compound & method & remark & interface separation energy [J m⁻²] \\
\hline
Al3Sc(111) on Al-ended Ti2AlN(0001) (211 MAX structure) & ML-r²SCAN+rVV10 & this method failed a lab check & 2.37 \\